Machine-learning estimates for real and hypothetical materials:

Calculations on a dilute Mo impurity in Ag with ML-DFT-r2SCAN yield a heat of solution from its element of 2.63 eV.
Calculations on a dilute Ru solute in Bi in C2/m with ML-r2SCAN+rVV10 yield a heat of solution from its element of 1.94 eV.
With ML-DFT-r2SCAN, we obtain for a dilute S solute in Si in I41/amd a heat of solution from its element of 0.10 eV.
With ML-DFT-r2SCAN, we obtain for a dilute Bi solute in Hf in P63/mmc a heat of solution from its element of -0.21 eV.
With ML-DFT-r2SCAN, we obtain for a dilute Pd impurity in Mo a heat of solution from its element of 0.95 eV.
Calculations on a dilute S impurity in Sn in #227 with ML-DFT-r2SCAN yield a heat of solution from its element of 0.26 eV.
Calculations on a dilute Si solute in Ti in P6/mmm with ML-DFT-r2SCAN yield a heat of solution from its element of -1.32 eV.
With ML-DFT-r2SCAN, we obtain for a dilute Bi impurity in La in #194 a heat of solution from its element of -2.14 eV.